Ca3LaZr4Ni8Sb8 [P6_3/mmc, No. 194] was studied in ML-r²SCAN, where its absorption of a small sphere in water (700 to 1350 nm) equals 5.4 μm²/μm³. the vanadium iron silicide V2FeSi6 [Fddd, No. 70] was studied in ML-r²SCAN, where its absorption of a small sphere in water (700 to 1350 nm) equals 3.2 μm²/μm³. Within ML-r²SCAN+rVV10, NiCu2Sb6 [P-31m] is found to have an absorption of a small sphere in water (700 to 1350 nm) of 2.4 μm²/μm³. the thallium ruthenium oxide Tl2RuO6 [P4_2/mnm, No. 136] was studied in ML-r²SCAN, where its absorption of a small sphere in water (700 to 1350 nm) equals 6.0 μm²/μm³. Y2Mg2GeSi [Pmmn, No. 59] was studied in ML-r²SCAN, where its absorption of a small sphere in water (700 to 1350 nm) equals 5.4 μm²/μm³. Within ML-r²SCAN, NiZn6Ga [I4/mmm] is found to have an absorption of a small sphere in water (700 to 1350 nm) of 3.0 μm²/μm³. Within ML-r²SCAN, the barium indium zirconium oxide Ba2InZrO6 [P4/mmm, No. 123] is found to have an absorption of a small sphere in water (700 to 1350 nm) of 20 μm²/μm³. Dy3TaGa2Ge5Ir3 [P6_3/mmc, No. 194] was studied in ML-r²SCAN, where its absorption of a small sphere in water (700 to 1350 nm) equals 5.0 μm²/μm³. Within ML-r²SCAN, CaRu2SiAl [Cmcm, No. 63] is found to have an absorption of a small sphere in water (700 to 1350 nm) of 5.4 μm²/μm³. the Mg-Ti-Ir compound MgTi2Ir2 [P4/mbm, No. 127] was studied in ML-r²SCAN, where its absorption of a small sphere in water (700 to 1350 nm) equals 5.2 μm²/μm³. the palladium tin telluride PdSnTe [P2_13, No. 198] was studied in ML-r²SCAN, where its absorption of a small sphere in water (700 to 1350 nm) equals 3.7 μm²/μm³. Within ML-r²SCAN, the Mg-Rh-Sn compound Mg5Rh6Sn [Cmmm, No. 65] is found to have an absorption of a small sphere in water (700 to 1350 nm) of 7.1 μm²/μm³. the Zn-Pd-Ga-Al compound Zn2Pd4GaAl [P4/mmm, No. 123] was studied in ML-r²SCAN, where its absorption of a small sphere in water (700 to 1350 nm) equals 1.9 μm²/μm³. the Zr-Cd-Zn compound Zr2CdZn2 [P4/mbm, No. 127] was studied in ML-r²SCAN, where its absorption of a small sphere in water (700 to 1350 nm) equals 4.9 μm²/μm³. the Y-Ir-Zn compound YIrZn [Imma, No. 74] was studied in ML-r²SCAN, where its absorption of a small sphere in water (700 to 1350 nm) equals 6.0 μm²/μm³. the Ti-W-Mn compound TiWMn4 [F-43m, No. 216] was studied in ML-r²SCAN, where its absorption of a small sphere in water (700 to 1350 nm) equals 3.4 μm²/μm³. Within ML-r²SCAN, the Mg-Zr-Ga compound MgZrGa [I4/mmm, No. 139] is found to have an absorption of a small sphere in water (700 to 1350 nm) of 6.0 μm²/μm³. Within ML-r²SCAN, Ga4Au5 [I4/mmm] is found to have an absorption of a small sphere in water (700 to 1350 nm) of 2.4 μm²/μm³. the Pd-Al compound Pd8Al11 [P3m1, No. 156] was studied in ML-r²SCAN, where its absorption of a small sphere in water (700 to 1350 nm) equals 6.3 μm²/μm³. Within ML-r²SCAN, the La-Cu-Zn compound La2CuZn [P4/mmm, No. 123] is found to have an absorption of a small sphere in water (700 to 1350 nm) of 6.0 μm²/μm³. Within ML-r²SCAN, Mg2ZnGe3 [Pmm2] is found to have an absorption of a small sphere in water (700 to 1350 nm) of 4.3 μm²/μm³. the Pt-Cu-Zn compound Pt2Cu3Zn3 [Pmmm, No. 47] was studied in ML-r²SCAN, where its absorption of a small sphere in water (700 to 1350 nm) equals 3.7 μm²/μm³. Within ML-r²SCAN, ScZrGa [P4/nmm] is found to have an absorption of a small sphere in water (700 to 1350 nm) of 5.1 μm²/μm³. Within ML-r²SCAN, Mg3HgGa2 [P4/mmm] is found to have an absorption of a small sphere in water (700 to 1350 nm) of 0.9 μm²/μm³. the Mg-Rh-Au compound Mg8RhAu2 [C2/m, No. 12] was studied in ML-r²SCAN, where its absorption of a small sphere in water (700 to 1350 nm) equals 3.7 μm²/μm³. the Ba-Zn-In-Pd compound BaZnIn3Pd [P-1, No. 2] was studied in ML-r²SCAN, where its absorption of a small sphere in water (700 to 1350 nm) equals 4.4 μm²/μm³. the strontium gold phosphide Sr3Au4P4 [C2/m, No. 12] was studied in ML-r²SCAN+rVV10, where its absorption of a small sphere in water (700 to 1350 nm) equals 6.2 μm²/μm³. Y6CIr [P-31c, No. 163] was studied in ML-r²SCAN, where its absorption of a small sphere in water (700 to 1350 nm) equals 7.4 μm²/μm³. Sc2Co3NiRh3Au [Pm, No. 6] was studied in ML-r²SCAN, where its absorption of a small sphere in water (700 to 1350 nm) equals 3.8 μm²/μm³. Ge2ScNi3 [P4/mmm, No. 123] was studied in ML-r²SCAN, where its absorption of a small sphere in water (700 to 1350 nm) equals 7.5 μm²/μm³. Within ML-r²SCAN, the tin bismuth oxide Sn6Bi2O [Amm2, No. 38] is found to have an absorption of a small sphere in water (700 to 1350 nm) of 2.7 μm²/μm³. Within ML-r²SCAN, the La-Ga-Ti-Pd compound LaGaTiPd2 [I-4m2, No. 119] is found to have an absorption of a small sphere in water (700 to 1350 nm) of 5.3 μm²/μm³.